Estimates for ideal, clean interfaces

surrogate r²SCAN+rVV10 run on hexagonal Ho(0001)/kagome CoSn(20-21) interface finished: work of separation = 3.06 J m-2
surrogate r²SCAN+rVV10 run on tetragonal CdZnTe2(100) [zincblende (110)]/cubic Rb2S(110) interface finished: work of separation = 0.52 J m-2
surrogate r²SCAN+rVV10 run on α-V3S(110)/hexagonal Cd(0001) interface finished: work of separation = 1.59 J m-2
surrogate r²SCAN+rVV10 run on cubic LaN(100)/cubic ScPtSb(110) interface finished: work of separation = 1.34 J m-2
surrogate r²SCAN+rVV10 run on cubic K2Se(111)/cubic Si(100) interface finished: work of separation = 0.63 J m-2
surrogate r²SCAN+rVV10 run on hexagonal Re(0001)/C40 NbGe2(10-11) interface finished: work of separation = 3.81 J m-2
surrogate r²SCAN+rVV10 run on bcc Li(111)/orthorhombic Sr3Sn2O7(100) interface (remark: this method failed a lab check: work of separation) finished: work of separation = 1.14 J m-2
surrogate r²SCAN+rVV10 run on Fm-3m YH2(111) on P6/mmm YSi2(10-11) finished: work of separation = 1.38 J m-2
surrogate r²SCAN+rVV10 run on R3m MoS2(0001) on P63/mmc Sc2O2S(0001) finished: work of separation = 0.3 J m-2
surrogate r²SCAN+rVV10 run on Im-3m Ta(100) on Pm-3m LaPd3(100) finished: work of separation = 4.72 J m-2
surrogate r²SCAN+rVV10 run on α-Th(111)/cubic ZrIr3(111) interface finished: work of separation = 4.06 J m-2
surrogate r²SCAN+rVV10 run on Cu(001) on B-ended ScB2(11−21) (aluminium diboride structure) (remark: this method has passed no lab check, and failed one on pairs that react) finished: work of separation = 3.44 J m-2
surrogate r²SCAN+rVV10 run on P4/nmm CuMnAs(001) on Fm-3m TbTe(100) finished: work of separation = 1.75 J m-2
surrogate r²SCAN+rVV10 run on fcc Pd(111)/rhombohedral As(0001) interface finished: work of separation = 2.13 J m-2
surrogate r²SCAN+rVV10 run on P63/mmc Pt2Si3(0001) on Fm-3m Pb(100) finished: work of separation = 1.56 J m-2
surrogate r²SCAN+rVV10 run on hexagonal Ru(10-11)/cubic GaSb(110) interface (remark: this method failed a lab check: work of separation) finished: work of separation = 2.78 J m-2
surrogate r²SCAN+rVV10 run on I41md NbAs(001) on Fm-3m PbSe(110) (remark: this method failed a lab check: work of separation) finished: work of separation = 2.21 J m-2
surrogate r²SCAN+rVV10 run on Pnma SrNbO3(100) on P6222 NbSi2(10-10) finished: work of separation = 2.65 J m-2
surrogate r²SCAN+rVV10 run on hexagonal Nb2AlC(0001)/hexagonal SrPd5(0001) interface finished: work of separation = 5.36 J m-2
surrogate r²SCAN+rVV10 run on fcc Co(110)/tetragonal Mo3B2(201) interface finished: work of separation = 4.71 J m-2
surrogate r²SCAN+rVV10 run on Cmcm FeAl6(001) on Pnnm FeAs2(010) (remark: this method failed a lab check: work of separation) finished: work of separation = 2.05 J m-2
surrogate r²SCAN+rVV10 run on bcc K(110)/tetragonal HfO2(001) interface (remark: this method failed a lab check: work of separation) finished: work of separation = 0.68 J m-2
surrogate r²SCAN+rVV10 run on Pm-3m KMgH3(110) on I-42d CuGaSe2(101) finished: work of separation = 0.92 J m-2
surrogate r²SCAN+rVV10 run on tetragonal TiAl3(101)/rhombohedral PtTe(0001) interface finished: work of separation = 1.6 J m-2
surrogate r²SCAN+rVV10 run on cubic LaSb(100)/tetragonal BaHfN2(001) interface (remark: this method failed a lab check: work of separation) finished: work of separation = 0.59 J m-2
surrogate r²SCAN+rVV10 run on cubic YIr2(100)/orthorhombic SrH2(100) interface (remark: this method failed a lab check: work of separation) finished: work of separation = 1.94 J m-2
surrogate r²SCAN+rVV10 run on orthorhombic ScGe(010)/MAX-phase Ti2AlN(10-10) interface finished: work of separation = 1.34 J m-2
surrogate r²SCAN+rVV10 run on cubic CoGa(110)/NaTl-type LiGa(100) interface finished: work of separation = 2.01 J m-2
surrogate r²SCAN+rVV10 run on cubic LaSe(100)/tetragonal Ti5Si4(001) interface finished: work of separation = 1.63 J m-2
surrogate r²SCAN+rVV10 run on hexagonal PbI2(0001) [4H polytype]/monoclinic PrNbO4(22-1) interface finished: work of separation = 0.34 J m-2
surrogate r²SCAN+rVV10 run on Pmmn Cu3Al(100) on P63mc AlN(10-10) (remark: this method failed a lab check: work of separation) finished: work of separation = 2.28 J m-2
surrogate r²SCAN+rVV10 run on orthorhombic PbBr2(001)/trigonal PtS2(0001) interface finished: work of separation = 0.24 J m-2